A machine-learned model estimated all of the following values to approximate the stated functional; they are not calculations or measurements. Some random noise has been added.

If ML-estimated HSE06 hybrid DFT is used for the complex formed by a substitutional Be dopant and an interstitial Pt atom in diamond-cubic Ge, the resulting Eb for neutral defects (positive means attraction) is 1.15 eV.
The table lists the ML-estimated HSE06 hybrid DFT binding energy of the complex for neutral defects (energy released on pairing) for a complex of substitutional Al and the Mo interstitial in Si as 1.5 eV.
The ML-estimated HSE06 hybrid DFT data give the stepwise interstitial binding energy for one Cr atom in an interstitial position trapped by a vacant site bordered by four Ge in substitutional positions in diamond cubic Si (remark: all defects neutral) as 2.46 eV.
What does ML-estimated HSE06 hybrid DFT give for the incremental binding energy (separate cluster and interstitial minus the combined complex, all neutral) of interstitial N added to a complex of one vacancy and four Be on adjoining lattice sites in diamond-cubic Ge (Fd3̄m, #227)? 4.78 eV.
For reference, the ML-estimated HSE06 hybrid DFT binding energy Eb (energy cost of separating the pair) for neutral defects for the Au_i–Nb_i center in Ge is 1.32 eV.
Evaluating the neutral-interstitial binding energy for the complex formed when interstitial Fe joins a dopant-vacancy complex of composition N4V in silicon (Si) with ML-estimated HSE06 hybrid DFT gives about 0.6 eV.
Turning to a vacant site bordered by three Se and one Bi in substitutional positions in diamond cubic elemental silicon (Fd-3m, No. 227) (remark: all defects neutral), the ML-estimated HSE06 hybrid DFT total cluster binding energy amounts to 9.83 eV.
For the binding energy (positive if they attract) (between neutral defects) of C on Si's site next to interstitial Cl in diamond cubic Si (Fd-3m), ML-estimated HSE06 hybrid DFT yields 0.50 eV.
In ML-estimated HSE06 hybrid DFT, the interstitial binding energy (relative to the existing neutral cluster and a distant neutral interstitial, positive if bound) associated with a single Mn interstitial added to the dopant-decorated vacancy Mg4V in diamond-cubic germanium (Fd-3m) is 2.61 eV.
In the ML-estimated HSE06 hybrid DFT description of a vacant site bordered by one Be and two As in substitutional positions in Si, the total neutral-cluster binding energy is about 5.28 eV.
The ML-estimated HSE06 hybrid DFT number for the binding energy (positive if they attract) (between neutral defects) of a complex of a C interstitial defect and an Au interstitial defect in diamond cubic Si (Fd-3m) is 1.48 eV.
